Within ML-r2SCAN+rVV10, MoNi2ZnP3 (P4/nmm) (remark: without LO-TO splitting) is found to have a top optical phonon of 423 cm-1. Within ML-DFT-r2SCAN, Hf6Sc5VSi11 (#10) (remark: without LO-TO splitting) is found to have a top optical phonon of 420 cm-1. Within ML-r2SCAN+rVV10, Tl2CaCeS4 (P2/m) (remark: without LO-TO splitting) is found to have a top optical phonon of 289 cm-1. Within ML-PBE0, Ca2HfSi8N14 (#63) (remark: without LO-TO splitting) is found to have a top optical phonon of 1211 cm-1. Li2HgSiSe4 (#31) was studied in ML-DFT-r2SCAN (remark: without LO-TO splitting), where its top optical phonon equals 466 cm-1. Within ML-DFT-r2SCAN, Ca3Mg9AsN7 (Cc) (remark: without LO-TO splitting) is found to have a top optical phonon of 618 cm-1. Within ML-r2SCAN+U, RbZn2CuO4 (#14) (remark: without LO-TO splitting) is found to have a top optical phonon of 666 cm-1. Within ML-r2SCAN+rVV10, ordered Zn0.5Mg0.5Te (#26) (remark: without LO-TO splitting) is found to have a top optical phonon of 269 cm-1. Ca3Ga3AsSi2O14 (Cc) was studied in ML-DFT-r2SCAN (remark: without LO-TO splitting), where its top optical phonon equals 999 cm-1. GdNiSi2 (#63) was studied in ML-DFT-r2SCAN (remark: without LO-TO splitting), where its top optical phonon equals 415 cm-1. Ra2MoO4 (#62) was studied in ML-r2SCAN+U (remark: without LO-TO splitting), where its top optical phonon equals 753 cm-1. Li4Mn3O8 (C2/m) was studied in ML-DFT-HSE06 (remark: without LO-TO splitting), where its top optical phonon equals 699 cm-1.